Machine-learning estimates, not calculations

crystal	case	functional	remark	result
monoclinic HfO2	F_i defect and Te at a site normally held by O side by side	surrogate HSE06	-	binding energy (positive if they attract) (Te_O(+4) + F_i(-1) → Te_O–F_i(+3)) 2.43 eV
4H-silicon carbide	vanadium replacing silicon next to gallium replacing silicon	ML-predicted HSE06	shallow levels aren't counted	(0/1-) thermodynamic transition level above the valence band edge 1.57 eV